{"compound": "TaAlGe", "space_group": "Fdd2", "system": "(110) surface", "method": "ML-r²SCAN", "work function φ [eV]": 4.28}
{"compound": "ZrGa₆Cu₂Ge₃ (zirconium gallium copper germanide)", "space_group": "F4̄3m", "method": "ML-r²SCAN", "heat of formation [eV atom⁻¹]": -0.04}